Estimated by a model fitted to DFT

## HfO2 (space group Pca21), Mg on Hf's site next to Te on O's site
ML-estimated HSE06 hybrid DFT results
remark: shallow levels aren't counted
charge-state transition level (2−/4−) referenced to the VBM: 6.04 eV